ML-r2SCAN predicts that Mn$_{3}$Al$_{2}$ in R$\bar{3}$m, no. 166 has a cohesive energy of 3.54 eV/atom.
ML-r2SCAN gives ReZnAl$_{3}$ in P4/mmm, no. 123 a lead of parallel spins over the best other order of 0 meV per magnetic atom.
ML-r2SCAN+rVV10 gives Li$_{3}$Ce$_{4}$Co$_{3}$Si$_{6}$ in Imm2, no. 44 a transverse sound speed of 3.20 km/s.
ML-r2SCAN+rVV10 shifted to the HSE06 gap gives Cs2Rb2W5Se13S5 in P21 an onset of direct absorption at 1 per μm of 2.27 eV.
ML-r2SCAN gives MgGa$_{2}$Se$_{2}$S$_{2}$ in P$\bar{1}$, no. 2 an elastic constant (C11) of 74 GPa.
ML-r2SCAN shifted to the HSE06 gap predicts that Na2Tl4O7 in P-1 has an efficiency of an ideal solar cell 0.5 μm thick by direct absorption of 19.3 %.
ML-r2SCAN+U predicts that Ba$_{2}$Sr$_{6}$Cu$_{3}$Co$_{5}$O$_{24}$ in P2, no. 3 has a bulk over shear modulus of 1.96.
ML-r2SCAN gives CrNi$_{6}$Ir in I4/mmm, no. 139 a reflectance (450 nm) of 66.3 %.